Task: estimate the ML-r2SCAN meta-GGA result for Zr5AlIrAu2 [P2].
Answer: interband imaginary permittivity ε″ at 2 eV 19.9